# Output of a DFT surrogate for real and hypothetical materials

Task: estimate the ML-DFT (r2SCAN) result for a neutral W monovacancy in ordered W<sub>5</sub>Ge<sub>0.5</sub>Si<sub>2.5</sub> (#97) (W-rich).
Answer: energy of formation 0.03 eV

Task: estimate the ML-r²SCAN+U result for a neutral O monovacancy in ordered Zn<sub>0.5</sub>Mg<sub>0.5</sub>O (#166) (O-rich).
Answer: energy of formation 5.63 eV

Task: estimate the ML-DFT (r2SCAN) result for a neutral Hf vacancy in Hf2ON2 (P1) (Hf-rich).
Answer: energy of formation 11.01 eV

Q: What does ML-r²SCAN+U give for a neutral Mg vacancy in Sr3MgCoAl6 (C2/c) (Mg-rich)?
A: The energy of formation is 1.30 eV.

Q: What does ML-DFT (r2SCAN) give for a neutral O monovacancy in La<sub>5</sub>Y<sub>3</sub>O<sub>12</sub> (#24) (O-rich)?
A: The energy of formation is 6.63 eV.

Q: What does ML-DFT (r2SCAN) give for a neutral Bi monovacancy in ZrFe<sub>5</sub>Bi<sub>3</sub> (#11) (Bi-rich)?
A: The energy of formation is 1.17 eV.

Q: What does ML-DFT (r2SCAN) give for a neutral Mo monovacancy in MoPt<sub>9</sub>In<sub>2</sub> (#123) (Mo-rich)?
A: The energy of formation is 0.85 eV.

Q: What does ML-DFT (r2SCAN) give for a neutral Ca monovacancy in Ca<sub>6</sub>RuO<sub>8</sub> (#225) (Ca-rich)?
A: The energy of formation is 5.33 eV.

Task: estimate the ML-r²SCAN+rVV10 result for a neutral O monovacancy in C<sub>5</sub>H<sub>7</sub>N<sub>11</sub>O<sub>6</sub> (#2) (O-rich).
Answer: energy of formation 1.01 eV

Task: estimate the ML-DFT (r2SCAN) result for a neutral Sc monovacancy in ScWAs<sub>3</sub> (#8) (Sc-rich).
Answer: energy of formation 4.23 eV

Q: What does ML-r²SCAN+U give for a neutral O monovacancy in K<sub>7</sub>Ba<sub>5</sub>Cu<sub>7</sub>O<sub>12</sub> (#2) (O-rich)?
A: The energy of formation is 4.27 eV.

Task: estimate the ML-DFT (r2SCAN) result for a neutral F monovacancy in NaBe<sub>3</sub>ZnF<sub>9</sub> (#2) (F-rich).
Answer: energy of formation 6.43 eV

Q: What does ML-r²SCAN+U+rVV10 give for a neutral Si monovacancy in Si<sub>3</sub>H<sub>9</sub>F<sub>6</sub>Ba<sub>3</sub>O<sub>2</sub>V<sub>2</sub> (#17) (Si-rich)?
A: The energy of formation is 0.41 eV.

Task: estimate the ML-DFT (r2SCAN) result for a neutral Tc monovacancy in Ti<sub>3</sub>Mo<sub>2</sub>Tc<sub>3</sub> (#71) (Tc-rich).
Answer: energy of formation 3.17 eV

Task: estimate the ML-r²SCAN+U result for a neutral Fe monovacancy in V<sub>3</sub>FeIrO<sub>12</sub> (#121) (Fe-rich).
Answer: energy of formation 7.25 eV

Task: estimate the ML-DFT (r2SCAN) result for a neutral O monovacancy in BiRhO<sub>3</sub> (#62) (O-rich).
Answer: energy of formation 2.86 eV

Task: estimate the ML-DFT (r2SCAN) result for a neutral Bi vacancy in BiMgO3 (R-3) (Bi-rich).
Answer: energy of formation 4.94 eV

Q: What does ML-DFT (r2SCAN) give for a neutral Gd vacancy in Gd2VO4(AsO4) (I-4m2) (Gd-rich)?
A: The energy of formation is 15.85 eV.

Q: What does ML-DFT (r2SCAN) give for a neutral Si monovacancy in Ca<sub>3</sub>Bi<sub>3</sub>TaSi<sub>2</sub>O<sub>14</sub> (#150) (Si-rich)?
A: The energy of formation is 11.72 eV.

Q: What does ML-DFT (r2SCAN) give for a neutral O monovacancy in CoSnNbO<sub>6</sub> (#4) (O-rich)?
A: The energy of formation is 3.27 eV.

Task: estimate the ML-DFT (PBEsol) result for a neutral Te vacancy in Ti25Mo5Te29 (P4/m) (Te-rich).
Answer: energy of formation 3.01 eV

Q: What does ML-DFT (r2SCAN) give for a neutral N monovacancy in ordered Sc<sub>3.5</sub>In<sub>1.5</sub>N (#139) (N-rich)?
A: The energy of formation is 4.65 eV.

Task: estimate the ML-DFT (r2SCAN) result for a neutral O monovacancy in Ta<sub>2</sub>Mn<sub>3</sub>O<sub>12</sub> (#60) (O-rich).
Answer: energy of formation 0.72 eV

Task: estimate the ML-DFT (r2SCAN) result for a neutral As monovacancy in Sc<sub>3</sub>Ce<sub>2</sub>As<sub>4</sub> (#12) (As-rich).
Answer: energy of formation 4.18 eV